ZrGe(001) [Pnma]/BaSnO3(110) [Pm-3m] stack, fit 2 by ML-r2SCAN+rVV10 (remark: this method failed a lab check) => work of separation 2.1 J/m²
Zr2Be5B4 [Fmmm] by ML-r²SCAN => shear modulus 144 GPa
CoSn3(PO4)4 [Pm] by ML-r2SCAN+U (remark: without LO-TO splitting) => top optical phonon 1207 cm⁻¹
a-Sc0.8Hf0.2O0.97N0.42/monolayer MoSe2 heterojunction by ML-r2SCAN with hybrid band edges (remark: a learned potential made the glass; this method failed a lab check) => electron barrier 2.0 eV
BiInS3 [P21/m] by ML-r2SCAN+rVV10 (remark: without LO-TO splitting) => top optical phonon 313 cm⁻¹
PdTe2(0001) [P-3m1]/InP(110) [F-43m] stack by ML-r2SCAN+rVV10 (remark: this method failed a lab check) => work of separation 0.5 J/m²
TiCr5P3 [P21/m] by ML-HSE06 => predicted band gap 0.0 eV
amorphous La75Zr25 oxynitride with 59% N by ML-r2SCAN with HSE06's shift (remark: a learned potential made the glass; this method failed a lab check) => predicted Tauc gap 2.7 eV
Zn2Ni3PtRh2O12 [P21/m] by ML-r2SCAN+U (remark: without LO-TO splitting) => top optical phonon 687 cm⁻¹
Mg4Se3S [Pmn21], Br dopant on a Se site (BrSe), at the chemical potential limit most favorable to the defect by ML-r2SCAN+rVV10 with HSE06 band edges (remark: further charges may be stable) => formation energy with Fermi level in mid gap -0.3 eV
Rb2Cr2US6 [P1] by ML-r2SCAN+rVV10 => mean electron mass 3 electron masses
a-Al19Ca14.9P6.5O59.6 by ML-r2SCAN with HSE06's shift (remark: a learned potential made the glass; this method failed a lab check) => predicted Tauc gap 6.0 eV
Mg16Mn4MoAu6 [P3m1] by ML-r²SCAN => predicted band gap 0.0 eV
Pr3Fe2Sn3 [Cmcm] by ML-r²SCAN => shear modulus 39 GPa
SiAu3 [Pm-3m], (110)-oriented surface by ML-r²SCAN => work function 4.9 eV
YSbF6 [R-3], (01-12)-oriented surface by ML-r2SCAN+rVV10 => ionization potential 7.3 eV
BiIrNbO6 [P42nm] by ML-r²SCAN => energy of formation -1.7 eV per atom
a-Si14.1Al8.7Sc8.3Ti5.1O63.8 by an ML model of a learned potential => density 2.9 g/cm³
GeFeS2 [P-4m2] by ML-r2SCAN+U+rVV10 and HSE06 => electronic permittivity 8
Al3Sc(111)/Zr-terminated ZrB2(0001) by ML-r2SCAN+rVV10 (remark: this method failed a lab check) => work of separation 3.5 J/m²
Al3Co8Ni7P5Pd4 [P1] by ML-r²SCAN => shear modulus 76 GPa
crystalline Pt3V on amorphous HfSiO4 by ML-r²SCAN (remark: a learned potential made the glass; this method failed a lab check) => effective work function 5.2 eV
Ba4Ho8In3Si21 [I41/amd], (116)-oriented surface by ML-r²SCAN => work function 3.6 eV
Ti2Pd/H-terminated diamond(100) contact by ML-r2SCAN with HSE06 band edges (remark: this method failed a lab check) => electron barrier 4.7 eV